ML estimates for known or invented materials (not simulated directly).

| Formula | Symmetry | Method | Conduction spin splitting [meV] |
|---|---|---|---|
| Na5ScF8 | C222 | ML-r²SCAN+SOC | 0.0 |
| Ca1 Mn1 Se2 | R-3m | ML-r²SCAN+SOC | 0.0 |
| As1 Na1 Rb1 Se3 | C2/m | ML-r²SCAN+SOC | 0.0 |
| Ag1 C1 Hf1 O7 P1 | P21 | ML-r²SCAN+SOC | 0.4 |